Surrogate-model predictions for real and hypothetical materials (not first-principles results).

Compound  Space group  Functional  Debye temperature [K]
HfTiSb2P2  Cm  ML-r²SCAN  348
Sb₄PMn₂Se  P2/m, No. 10  ML-r²SCAN  256
lanthanum germanide (LaGe₁₁)  P6/mmm, No. 191  ML-r²SCAN  306
MgSeO₃  Pbca, No. 61  ML-r²SCAN  495
intermetallic Mg₃Al₃GaPd  I4/mmm, No. 139  ML-r²SCAN  367
cobalt manganese silicide (Co₂Mn₃Si)  R3̄m, No. 166  ML-r²SCAN  559
scandium rhodium carbide (Sc₄Rh₃C₄)  Immm, No. 71  ML-r²SCAN  506
intermetallic Ca₂Mg₃Rh  R3̄m, No. 166  ML-r²SCAN  322
MnCoCuGa  F-43m  ML-r²SCAN  408
GaRh₆SiP₃  P6̄m2, No. 187  ML-r²SCAN  392
beryllium indium boride (Be₂₁InB₂₀)  Pm3̄m, No. 221  ML-r²SCAN  1036
Sc8As3TeS4  P3m1  ML-r²SCAN  448